The numbers that follow are not calculations or measurements: all are machine-learned estimates of what the specified method would give. Some random noise has been added.

The predicted film-substrate work of separation (including relaxation, with the impurity remaining on the surface where it is more stable) for Sn(100)/α-MoB-structured MoB(110) with S at a dose of 1.3e15 cm^-2 between film and substrate (remark: this method has passed no lab check, and failed one on pairs that react), using ML-predicted r²SCAN+rVV10, is 1.5 J m-2.
For reference, the ML-predicted r²SCAN bulk-to-interface segregation energy for Ag at an interstitial site at the buried interface of Ti-covered Si(001) (remark: an idealized interface) is -2.3 eV.
The ML-predicted r²SCAN+rVV10 relaxed work of separation (impurity left on the energetically preferred surface) for a layer of W(110) on a substrate of rock salt-structured HfN(110) with 2/3 ML of Si sandwiched between them (remark: this method has passed no lab check, and failed one on pairs that react) is about 3.4 J m-2.
Note that the ML-predicted HSE06 interstitial binding energy (relative to the existing neutral cluster and a distant neutral interstitial, positive if bound) for the dopant-decorated vacancy SbV in diamond-cubic Ge (Fd-3m) after capturing one Ru atom in an interstitial position is about 3.4 eV.
The binding energy of the complex (positive = bound) for neutral pair from neutral constituents for the Mn_Cu–Mnᵢ pair in cuprite Cu₂O, according to ML-predicted HSE06, is 2.79 eV.
The ML-predicted r²SCAN functional places the interface segregation energy for an extra Au atom between lattice sites at the boundary between Si(110) and a film of Nb (remark: an idealized interface) at about -3.2 eV.
Note on Se substituting for Si at the interface of Y (hcp) on SiGe(001) (remark: an idealized interface): interface segregation energy (lowest-energy interface site minus semiconductor bulk site) with ML-predicted r²SCAN is -3.7 eV.
The ML-predicted HSE06 result for the complex binding energy (neutral defects, energy cost of separating the pair) of a defect pair of Be on the B site and the vanadium interstitial in h-boron nitride (P63/mmc, hexagonal) is 4.6 eV.
The ML-predicted HSE06 value of the complex binding energy (energy cost of separating the pair) for neutral defects for the (S<sub>i</sub>–S<sub>O</sub>) defect complex in cubic yttrium sesquioxide (No. 206) is about 0.5 eV.
What does ML-predicted r²SCAN give for the interface segregation energy of an interface between EuSi2 and Si(001) containing a single W interstitial (remark: an idealized interface)? -3.6 eV.
For the association energy (positive = bound) for neutral pair from neutral constituents for the C-Na pair (C$_{i}$–Na$_{i}$) in diamond cubic Si, the ML-predicted HSE06 value is about 1.4 eV.
We consider the vacancy-chromium pair (V_O–Crᵢ) in α-SnO (P4/nmm), for which the ML-predicted HSE06 Eb (energy cost of separating the pair) for neutral pair from neutral constituents is 0.44 eV.
In this work, the pair binding energy (neutral defects, positive if bound) for Au on Zn's site next to interstitial vanadium in zinc-blende ZnS (F-43m) at the ML-predicted HSE06 level is about 3.77 eV.
Applied to Bi(0001) deposited over 6.8e14 Cl atoms per square centimetre on MnP-structured NiSi(011) (remark: not checked against measurements), ML-predicted r²SCAN gives the relaxed work of separation as 0.09 J m-2.
The ML-predicted HSE06 functional places the binding energy of the complex (energy released on pairing) for neutral defects for Ga on Si's site next to S on Ge's site in zinc-blende SiGe (F-43m, an ordered alloy) at 1.7 eV.
This section concerns LaSi on Ge(110) with C substituting for Ge at the interface (remark: an idealized interface), whose interface segregation energy (lowest-energy interface site minus semiconductor bulk site) in ML-predicted r²SCAN is about -1.0 eV.
